As3 Cr2 Mn5 O25 V5 (P-1, triclinic), point defect v_V×, V-rich / ML-r2SCAN+U / formation enthalpy: 7.94 eV
Ba1 Ca3 Cd1 O6 Pd1 (Pmc21, orthorhombic) / ML-DFT (r2SCAN) / high-frequency dielectric constant ε∞: 4.64
Ba1 Co1 S3 U1 (Cmcm, orthorhombic), (130)-oriented surface / ML-DFT (r2SCAN) / surface energy γ: 0.56 J/m²
calcium azide (Fddd, orthorhombic), point defect P_N / ML-r2SCAN with HSE06 band edges (remark: further charges may be stable) / E(0/-1) - E_VBM: 3.14 eV